Values estimated by a neural network (not first-principles results):

cubic Mo(111)/monoclinic V2O5(001) junction by ML-r²SCAN+rVV10 (remark: this method failed a lab check) => separation work 3.0 J m-2
intermetallic La2Ni [Cmcm] by ML-r²SCAN => estimated E_g 0.0 eV
intermetallic Ba4RhAu(010) surface [C2/c] by ML-GGA-PBEsol => surface energy per unit area 0.3 J m-2
LiHf2PtN3 (lithium hafnium platinum nitride) [Cmcm] by ML-HSE06 => estimated E_g 0.0 eV
Ge-Ti-Ta-O glass (cation ratio Ge:Ti:Ta = 51:37:12) by ML-r²SCAN+rVV10 (remark: a learned potential made the glass) => Young's modulus 69 GPa
GeTe3(301) surface [Im-3] by ML-r²SCAN+rVV10 => surface energy per unit area 0.3 J m-2
Fe3AlN4 [I-42m], (102) surface by ML-r²SCAN => ionization potential 4.6 eV
junction between InxGa1−xP (x = 0.375) and Si0.65625Ge0.25Sn0.09375, strained to Si0.6875Ge0.3125 (001) by ML-HSE06 with spin–orbit coupling (remark: this method failed a lab check) => E_c(Si0.65625Ge0.25Sn0.09375) - E_c(In0.375Ga0.625P) -0.3 eV
Cs6MgCl8 (cesium magnesium chloride) [Fm-3m] by ML-r²SCAN => isotopically pure average lattice thermal conductivity at 300 K (r2SCAN, BTE) 0.6 W/mK
Al29.2Si8.9La4.2O37.5N20.2 glass by an ML model of a learned potential => density 3.4 g/cm³
InGa3O6 [Cm], interstitial In by ML-HSE06 (remark: further charges may be stable) => (+/0) CTL above the VBM 3.5 eV
C16H13Br4N [P-1] by ML-r²SCAN+rVV10 => m_e* 5 m0
BaCu2S2 [P21/c] by ML-r²SCAN+D4 => isotopically pure average lattice thermal conductivity at 300 K (r2SCAN, BTE) 1.1 W/mK
Cr3Re2CN3 [R3m] by ML-r²SCAN => estimated E_g 0.0 eV
Be3SiAg6Ge2Se12 [Cm] by ML-r²SCAN => bulk modulus B 55 GPa
MgSr2Sb2 (magnesium strontium antimonide) [P4/nmm] by ML-r²SCAN => ΔH_f -1.1 eV/atom